Calculated results with some random noise added

With approximate HSE06 hybrid DFT, we obtain for a Na interstitial neighboring C at the Si position in quartz (O2Si) (No. 154) (remark: C_Si–Na_i can rearrange into a lower defect) a binding energy (positive if they attract) (C_Si(0) + Na_i(+1) → C_Si–Na_i(+1)) of -0.07 eV.
With approximate HSE06 hybrid DFT, we obtain for Si on the C site neighboring N at the C position in 4H-CSi (No. 186) a binding energy (positive if they attract) (between neutral defects) of 0.26 eV.
With approximate HSE06 hybrid DFT, we obtain for a H interstitial neighboring a Hf-site vacancy in monoclinic HfO2 (No. 14) (remark: the host may rearrange around v_Hf–H_i(0); the host may rearrange around v_Hf(-1)) a binding energy (positive if they attract) (v_Hf(-1) + H_i(+1) → v_Hf–H_i(0)) of 1.37 eV.
With approximate HSE06 hybrid DFT, we obtain for an Al-site vacancy neighboring Mg at the Al position in theta-Al2O3 (remark: Mg_Al–v_Al(-4) may not be converged; Mg_Al–v_Al can rearrange into a lower defect; v_Al(-3) may not be converged) a binding energy (positive if they attract) (Mg_Al(-1) + v_Al(-3) → Mg_Al–v_Al(-4)) of -0.48 eV.